# Approximate values from a learned model for known or invented materials (not first-principles results)

## melt-quenched amorphous Si₂₂.₆Y₈.₇Ti₃.₅O₆₅.₂
ML-DFT (r2SCAN) results
remark: a learned potential made the glass
estimated band gap Eg including band-tail states: 3.5 eV

## amorphous SiO2/HfO2 with an oxide layer of 50% Mo and 50% U
ML-DFT (r2SCAN) results
remark: a learned potential made the glass; this method failed a lab check; the HfO2 is largely crystalline
shift in threshold voltage: -0.25 V

## Li₆H₅K₂NaO₇ (P-1, no. 2), (010) facet, from the bulk band edges
ML-hybrid DFT (HSE06) results
E_vac − E_VBM: 4.9 eV

## Mg₄ZrO₆ (R-3c, no. 167), (11-20) facet, from the bulk band edges
ML-DFT (r2SCAN) results
E_vac − E_VBM: 5.5 eV

## BaCu₂O₂(001)/LiCoO₂(10-14) heterojunction
ML-r2SCAN+rVV10 with HSE06 band edges results
VBO (BaCu₂O₂ relative to LiCoO₂): 0.6 eV

## In₀.₁₈₇₅Al₀.₂₅Ga₀.₅₆₂₅As/GaSb heterostructure, (110) orientation, at the in-plane lattice constant of GaAs₀.₄₃₇₅Sb₀.₅₆₂₅
ML-HSE06 + spin-orbit coupling results
remark: this method failed a lab check
CBO (GaSb relative to In₀.₁₈₇₅Al₀.₂₅Ga₀.₅₆₂₅As): 0.5 eV

## In₂Pu₃O₆ (C2/m, no. 12)
ML-DFT (r2SCAN) results
formation energy: -2.7 eV atom⁻¹

## ScRhAl (Cmcm, no. 63)
ML-DFT (r2SCAN) results
electron-phonon resistivity at 300 K: 25 μΩ cm

## BaSiBAs₂O₉ (C2/c, no. 15)
ML-DFT (r2SCAN) results
ε∞: 2.9

## Rb₃Y₂(AsO₄)₃ (Cmc2₁, no. 36)
ML-DFT (r2SCAN) results
compression modulus: 55 GPa

## PdSn₃ deposited on Si(111)
ML-r2SCAN with HSE06 band edges results
remark: this method failed a lab check
φBn: 0.7 eV

## YAs deposited on AlN(000-1)
ML-r2SCAN with HSE06 band edges results
remark: this method failed a lab check
φBn: 2.6 eV

## NiHg4As4P6 (F-43m)
ML-r2SCAN+rVV10 results
estimated bandgap: 0.0 eV

## CuNiSbS₃ (P2₁2₁2₁, no. 19), Sb-site O (O_Sb)
ML-r2SCAN with HSE06 band edges results
remark: further charges may be stable
acceptor ionization energy (0/-): 0.6 eV

## Sr₂SiP₄ (I-42d, no. 122)
ML-DFT (r2SCAN) results
formation energy: -0.9 eV atom⁻¹

## Y₂₁Si₂S₂₈ (Pnma, no. 62), (001) facet
ML-r2SCAN+rVV10 results
electron work function: 4.1 eV